# Neural-network predictions for real and hypothetical materials (not calculations)

We ran ML-r2SCAN on monoclinic Cu$_2$CdGeTe$_3$S (Cm) and found that its modulus of elasticity in shear is 24 GPa. When amorphous niobium gallium zinc oxide (Ga/(Nb+Ga+Zn) = 0.31, Zn/(Nb+Ga+Zn) = 0.26) is calculated with ML-r²SCAN+rVV10 (remark: a learned potential made the glass), the formation energy relative to the pure elements is -2.4 eV per atom. We ran ML-r2SCAN on monoclinic Zn$_2$HfO$_4$ (Pc) and found that its CBM effective mass is 0.4 m₀. We ran ML-r²SCAN+rVV10 with HSE06 band edges on monolayer phosphorene on graphite (remark: this method failed a lab check) and found that its Schottky barrier to the conduction band is 0.7 eV. We ran ML-r2SCAN on monoclinic SrAg$_3$O$_9$ (C2/m) and found that its Drude plasma frequency is 1.4 eV. When the (10$\bar{1}$1) surface plane of trigonal ZrMo$_2$ (P$\bar{3}$m1) is calculated with ML-r2SCAN, the workfunction is 3.6 eV. We ran ML-r2SCAN on orthorhombic Ba$_2$Ag$_{14}$Pd$_{12}$Pt (Immm) and found that its modulus of elasticity in shear is 35 GPa. When Mo(110) on YTaO4(010) (M′-fergusonite structure) is calculated with ML-r²SCAN+rVV10 (remark: this method failed a lab check), the reversible work per unit area to separate the interface into two free surfaces is 1.4 J m⁻².